Estimates from a network trained on simulations for possibly hypothetical materials.

* bct In(101) on an orthorhombic ZrSi(010) substrate: ML-r2SCAN+rVV10 (remark: this method failed a lab check) work of separation 1.68 J/m²
* tetragonal Sn(100) on a cubic BaS(100) substrate: ML-r2SCAN+rVV10 (remark: this method failed a lab check) work of separation 0.52 J/m²
* β-Co(111) on a tetragonal CuAl2(110) substrate: ML-r2SCAN+rVV10 (remark: this method failed a lab check) work of separation 3.83 J/m²
* R-3m Bi2Te3(0001) on Pnma CaH2(001): ML-r2SCAN+rVV10 (remark: this method failed a lab check) work of separation 0.32 J/m²
* rhombohedral MoS2(0001) on a tetragonal Ti5Te4(100) substrate, coincidence cell 3: ML-r2SCAN+rVV10 (remark: this method failed a lab check) work of separation 0.27 J/m²
* I-4 Hg2GeSe4(001) on C2/m Ga2O3(100): ML-r2SCAN+rVV10 (remark: this method failed a lab check) work of separation 0.41 J/m²
* chalcopyrite MgGeP2(110) on a tetragonal Ba3In2O6(001) substrate: ML-r2SCAN+rVV10 (remark: this method failed a lab check) work of separation 0.88 J/m²
* cubic CoSi(100) on a chalcopyrite MgGeAs2(110) substrate: ML-r2SCAN+rVV10 (remark: this method failed a lab check) work of separation 1.62 J/m²